{"formula": "CaPdSn", "sg": "Pnma", "case": "(101) surface", "xc": "an ML model of the study of adsorption in HSE06+D4 (starting from r2SCAN's structures)", "energy of adsorption of OH from the D4-corrected HSE06 hybrid functional [eV]": -1.45}
{"formula": "Ni in the Ti matrix (T = 400 K)", "xc": "ML-r²SCAN", "grain boundary segregation free energy [eV]": -0.63}
{"formula": "tetragonal AgYTe₂(100) on a cubic magnesium silicide (110) substrate, lattice match 2", "xc": "ML-r2SCAN+rVV10 with HSE06 band edges", "VBO (AgYTe₂ relative to Mg₂Si) [eV]": -0.39}
{"formula": "Ti2AlC on CdTe(001)", "xc": "ML-r²SCAN", "interface energy E_int [J m-2]": -0.21}
{"formula": "cubic Mg₈AlSi₇Sn₈(110) surface", "sg": "F4̄3m, No. 216", "xc": "an ML model of the study of adsorption in HSE06 (starting from r2SCAN's structures)", "HSE06 adsorption energy of O [eV]": -1.41}
{"formula": "Fm-3m NbN(100) on R-3m As(0001)", "xc": "ML-r2SCAN+rVV10", "remark": "this method failed a lab check", "work of separation [J m-2]": 0.98}
{"formula": "monoclinic C₇H₁₀CuF₆NS₂", "sg": "C2/c, No. 15", "xc": "ML-r2SCAN+rVV10", "valence-band hole effective mass [m_0]": 9.3}
{"formula": "monoclinic hafnium tritelluride (001)/cubic calcium sulfide (100)", "xc": "ML-r2SCAN+rVV10 with HSE06 band edges", "remark": "this method failed a lab check", "n-type SBH [eV]": 2.79}
{"formula": "Na2Sr(SO4)2", "sg": "C2/c", "xc": "ML-r²SCAN", "shear modulus μ [GPa]": 23.6}
{"formula": "monoclinic S₅H₃Cl₂HgI₂Li", "sg": "C2/c, No. 15", "xc": "ML-r2SCAN+rVV10", "conduction-band effective mass [m_0]": 1.18}
{"formula": "gold(111) on top of TiAl-terminated Ti₃AlC(001) (antiperovskite type)", "xc": "ML-r2SCAN+rVV10", "remark": "this method failed a lab check", "work of separation [J m-2]": 3.24}
{"formula": "rhombohedral BiAlO₃(112̄0) on a B1 sodium hydride (100) substrate", "xc": "ML-r2SCAN+rVV10 with HSE06 band edges", "VBO (BiAlO₃ relative to NaH) [eV]": -0.91}
{"formula": "amorphous Mg54Cu46 oxynitride with 21% N", "xc": "ML-r2SCAN with HSE06's shift", "remark": "a learned potential made the glass; this method failed a lab check", "predicted Tauc gap [eV]": 3.01}
{"formula": "amorphous germanium-arsenic-tellurium-selenium (42 at.% Ge, 3 at.% As, 38 at.% Te and 17 at.% Se)", "xc": "ML-r2SCAN+D3", "remark": "a learned potential made the glass", "formation energy per atom (ΔE_f) [eV per atom]": 0.00}
{"formula": "orthorhombic gadolinium aluminate (100) on a cubic sodium bromide (100) substrate", "xc": "ML-r2SCAN+rVV10 with HSE06 band edges", "remark": "4f levels left out", "VBO (GdAlO₃ relative to NaBr) [eV]": -0.44}
{"formula": "amorphous silicon-arsenic-sulfur (60 at.% Si, 18 at.% As and 22 at.% S)", "xc": "ML-r2SCAN+rVV10", "remark": "a learned potential made the glass", "formation energy per atom (E_form) [eV per atom]": -0.10}
{"formula": "hexagonal manganese antimonide (101̄0)/tetragonal silver aluminum selenide (110) interface", "xc": "ML-r2SCAN+rVV10", "remark": "this method failed a lab check", "work of separation [J m-2]": 0.73}
{"formula": "monoclinic MgLu₄O₅(O₂)₂", "sg": "C2/c, No. 15", "xc": "ML-HSE", "predicted E_g [eV]": 5.63}
{"formula": "UScPd", "sg": "I4/mmm", "xc": "ML-GGA-PBEsol", "ΔH_f [eV per atom]": -0.28}
{"formula": "amorphous Hf₂₄.₇Ca₆.₃P₃.₈O₆₅.₂", "xc": "ML-r2SCAN+rVV10", "remark": "a learned potential made the glass", "Young's modulus [GPa]": 116}
{"formula": "nickel(001) on top of yttrium oxyfluoride (0001) (rhombohedral oxyfluoride type)", "xc": "ML-r2SCAN+rVV10 with HSE06 band edges", "n-type SBH [eV]": 2.98}
{"formula": "Na5SrTaP4", "sg": "Cc", "case": "(010) surface, from the bulk band edges", "xc": "ML-HSE", "E_vac − E_VBM [eV]": 3.17}
{"formula": "orthorhombic C₉H₁₃BrS₃", "sg": "Pnma, No. 62", "xc": "ML-r2SCAN+rVV10", "predicted E_g [eV]": 2.98}
{"formula": "triclinic C₁₀H₁₄V₂O₂S", "sg": "P1̄, No. 2", "xc": "ML-r2SCAN+rVV10", "bulk modulus K [GPa]": 12.0}